Estimates, from a fitted model

Columns: ML-estimated volume per atom [Å³]; ML-estimated formation enthalpy per atom [eV per atom]; ML-estimated θ_D [K]; ML-estimated melting point [K]; ML-estimated bulk modulus [GPa]
SrZr(SiO3)3 | 13.5 -3.36 558 1899 117
Cl₈Sb₂Te₇ | 31 -0.51 152 548 17.7
BrLaO₁₁V₅ | 13.5 -2.69 404 1519 79
Cs2Sn2Se9 | 33 -0.61 143 802 14.9
cubic Pd₃Si (Pm3̄n) | 14.0 -0.61 317 1524 183
Cd₂ILiO₂ | 18.6 -1.41 212 1230 53
triclinic NdCo₁.₉₉Fe₀.₀₁B₂ (P1̄) | 12.6 -0.49 470 1793 130
RbEuAsSe3 | 31 -1.25 164 980 23.2
ordered K₀.₅Na₂.₅C₃BrO₃ | 16.4 -1.31 297 826 24.5
SbRuAg2Br2F6 (P-4n2) | 18.4 -1.47 169 635 28.9
Hf4InN3 | 14.0 -1.53 373 2607 214
As₀.₁H₂LiO₅P₀.₉Zn | 10.3 -1.99 417 913 48.5
MnN₆Nb₃ | 10.8 -0.91 547 1967 247
Li2MnCuSn6N6 | 15.6 -0.18 310 1010 69
Cu₂W₀.₉₉V₀.₀₁S₄ | 22 -0.50 218 1007 23.6
triclinic C₂Cl₅CsO₂ (P1̄) | 24 -1.10 152 354 8.4